# Learned estimates of DFT results for possibly hypothetical materials (not simulated directly)

ML-r2SCAN+rVV10 gives podlesnoite (BaCa2(CO3)2F2) a predicted band gap of 5.53 eV.
ML-r²SCAN predicts that TaCo9Al2 (P4/mmm) has a predicted band gap of 0.00 eV.